Estimated by a model fitted to DFT

hexagonal Ti<sub>3</sub>AlC<sub>2</sub>(0001) grown on tetragonal Hf<sub>2</sub>Ge(112) was studied in ML-estimated r2SCAN+rVV10, where its work of separation equals 3.84 J/m².

tetragonal MoSi<sub>2</sub>(001) grown on tetragonal BaHfN<sub>2</sub>(001) was studied in ML-estimated r2SCAN+rVV10 (remark: this method failed a lab check: work of separation), where its work of separation equals 0.92 J/m².

cubic LaCd(100) grown on cubic NdCd(111) was studied in ML-estimated r2SCAN+rVV10, where its work of separation equals 1.96 J/m².

Within ML-estimated r2SCAN+rVV10, cubic ZnCr<sub>2</sub>O<sub>4</sub>(110) grown on orthorhombic LaYO<sub>3</sub>(100) is found to have a work of separation of 2.66 J/m².

cubic ThTe(110) grown on orthorhombic BaAu<sub>2</sub>P<sub>4</sub>(001) was studied in ML-estimated r2SCAN+rVV10 (remark: this method failed a lab check: work of separation), where its work of separation equals 2.08 J/m².

cubic MgAg(111) grown on trigonal CaZn<sub>2</sub>As<sub>2</sub>(10-11) was studied in ML-estimated r2SCAN+rVV10 (remark: this method failed a lab check: work of separation), where its work of separation equals 1.14 J/m².

Within ML-estimated r2SCAN+rVV10, cubic Pd<sub>13</sub>Te<sub>3</sub>(100) grown on hexagonal NbN(10-10) is found to have a work of separation of 1.91 J/m².

Within ML-estimated r2SCAN+rVV10, orthorhombic YGe<sub>3</sub>(010) grown on tetragonal BaCu<sub>2</sub>O<sub>2</sub>(001) (remark: this method failed a lab check: work of separation) is found to have a work of separation of 2.45 J/m².

cubic BaSnO<sub>3</sub>(110) grown on tetragonal CdSnAs<sub>2</sub>(110) was studied in ML-estimated r2SCAN+rVV10, where its work of separation equals 1.28 J/m².

orthorhombic TiSi(210) grown on orthorhombic SrCO<sub>3</sub>(101) was studied in ML-estimated r2SCAN+rVV10 (remark: this method failed a lab check: work of separation), where its work of separation equals 0.72 J/m².

Within ML-estimated r2SCAN+rVV10, Rh(001) on CaTiO3(001) (orthorhombic perovskite structure) (remark: this method failed a lab check: a work of adhesion's change between two substrates) is found to have a work of separation of 1.5 J/m².

Within ML-estimated r2SCAN+rVV10, Fd-3m HfW2(100) on Pnma SrRuO3(010) is found to have a work of separation of 5.77 J/m².

Within ML-estimated r2SCAN+rVV10, rock salt-structured NbN(110) with a Ce(111) overlayer (remark: this method has passed no lab check, and failed one on pairs that react) is found to have a work of separation of 3.59 J/m².

Within ML-estimated r2SCAN+rVV10, cubic Ti<sub>3</sub>AlC(100) grown on hexagonal V<sub>2</sub>AlC(0001) is found to have a work of separation of 4.67 J/m².

Within ML-estimated r2SCAN+rVV10, tetragonal CaHI(001) grown on tetragonal InGaAs<sub>2</sub>(001) [zincblende (100)] is found to have a work of separation of 0.34 J/m².

orthorhombic BaTiO<sub>3</sub>(100) grown on cubic GaP(110) was studied in ML-estimated r2SCAN+rVV10, where its work of separation equals 0.66 J/m².